At the ML-r2SCAN level, the Cr impurity in HCP Co at T = 750 K shows a GB segregation free energy of -0.17 eV.
At the ML-r2SCAN level, the (211) face of zinc platinum silicide (ZnPt4Si4) in I422, tetragonal shows a vacuum work function of 4.79 eV.
At the ML-HSE06 + SOC level, the junction between CdSe and GaSb0.875As0.125 grown on InAs(001) (remark: this method failed a lab check) shows a CBO (GaAs0.125Sb0.875 relative to CdSe) of 0.52 eV.
At the ML-r2SCAN+U level, rubidium strontium nickel fluoride (Rb3SrNi2F9) in P-3m1, trigonal shows an effective mass of electrons of 20.1 mₑ.
At the ML-r2SCAN level, YMgCu2 intermetallic in Fm-3m, cubic shows a Drude plasma energy ħΩ_p of 5.79 eV.
At the ML-r2SCANh level, iron titanium oxide (Fe9Ti7O24) in P1, triclinic (remark: without LO-TO splitting) shows a highest optical phonon frequency at Γ of 737 cm⁻¹.
According to ML-HSE06, Ho4OBr6 in P63mc, hexagonal (remark: 4f levels left out) has a predicted energy band gap of 1.23 eV.
At the ML-DD-RSH-CAM level, an interstitial H atom (H_i) in LiNbO3-type NiTiO3 (remark: further charges may be stable) shows a (+/0) defect level above the top of the valence band of 3.73 eV.